A fitted model's guesses for real and hypothetical materials (not calculations).

Pa3Ta2Ti2Ni9Sn3 (R-3m); ML-r²SCAN; bulk modulus 154 GPa